Learned estimates of DFT results for real and hypothetical materials (not calculations).

[ML-r2SCAN+rVV10 with HSE06 band edges] Tm(10-11) (P6_3/mmc)/AgGaSe2(110) (I-42d) stack (remark: this method failed a lab check; 4f levels left out): electron barrier = -0.04 eV
[ML-r2SCAN+rVV10 with HSE06 band edges] Pd(100) (Fm-3m)/KYS2(10-14) (R-3m) stack (remark: this method failed a lab check): electron barrier = 1.14 eV